At the ML-r2SCAN meta-GGA level, a neutral Mg vacancy in Mg2NiPd9 [P4/mmm] (Mg-rich) shows an energy of formation of 3.11 eV. At the ML-r²SCAN+rVV10 level, Sb(SeH)Se [Pnma] (remark: without LO-TO splitting) shows a highest-frequency Γ mode without LO–TO splitting of 2038 cm-1. At the ML-r2SCAN meta-GGA level, crystalline MoCdC₂/ZrO₂ (remark: a learned potential made the glass; this method failed a lab check) shows a metal gate effective work function of 3.97 eV. According to ML-r²SCAN+rVV10, the single-layer SnO/Zn(0001) interface has an unrelaxed work of separation W_sep of 0.40 J m⁻². At the ML model of a dielectric-dependent hybrid + SOC level, SrHf0.25Ti0.75O3/BaZr0.75Hf0.25O3 on K0.5Na0.5TaO3(001) (remark: this method failed a lab check) shows a conduction band lineup (BaZr₀.₇₅Hf₀.₂₅O₃ measured from SrHf₀.₂₅Ti₀.₇₅O₃) of 1.23 eV. According to ML-HSE06 + SOC, AlAs0.1875P0.8125/AlAs0.4375P0.5625 on In0.25Ga0.75As(001) (remark: this method failed a lab check) has a valence band lineup (AlAs₀.₁₈₇₅P₀.₈₁₂₅ measured from AlAs₀.₄₃₇₅P₀.₅₆₂₅) of -0.07 eV. At the ML-HSE06 + SOC level, ZnTe/CdS0.5625Se0.4375 on ZnTe(110) (remark: this method failed a lab check) shows a valence band lineup (ZnTe measured from CdS₀.₅₆₂₅Se₀.₄₃₇₅) of 0.99 eV. According to ML-r2SCAN meta-GGA, a single gallium impurity atom in Ca [No. 194] has a solution energy relative to the elemental solute of -0.49 eV.